Neural-network predictions for known or invented materials (not calculations):

With ML-r²SCAN+rVV10, we obtain for a Na(110) coating on W2B(101) (remark: this method failed a lab check) a reversible work per unit area to separate the interface into two free surfaces of 1.57 J/m².

With ML-r²SCAN+rVV10, we obtain for a Cr(110) coating on W-terminated W2B(001) (remark: this method failed a lab check) a reversible work per unit area to separate the interface into two free surfaces of 5.22 J/m².

Calculations on a Na(110) coating on NaTaO3(010) with ML-r²SCAN+rVV10 (remark: this method failed a lab check) yield a reversible work per unit area to separate the interface into two free surfaces of 0.58 J/m².

Calculations on a Cu(111) coating on brookite-structured TiO2(001) with ML-r²SCAN+rVV10 (remark: this method failed a lab check) yield a reversible work per unit area to separate the interface into two free surfaces of 0.97 J/m².

With ML-r²SCAN+rVV10, we obtain for Mo(110) on C(110) (diamond structure) (remark: this method failed a lab check) a reversible work per unit area to separate the interface into two free surfaces of 5.64 J/m².

Calculations on a Ni(001) coating on Mo-terminated Mo3Si(110) with ML-r²SCAN+rVV10 (remark: this method failed a lab check) yield a reversible work per unit area to separate the interface into two free surfaces of 4.82 J/m².

With ML-r²SCAN+rVV10, we obtain for a TiN(001) coating on corundum-structured Al2O3(11−20) (remark: this method failed a lab check) a reversible work per unit area to separate the interface into two free surfaces of 1.14 J/m².

With ML-r²SCAN+rVV10, we obtain for a Ni(111) coating on BaWO4(101) (remark: this method failed a lab check) a reversible work per unit area to separate the interface into two free surfaces of 0.63 J/m².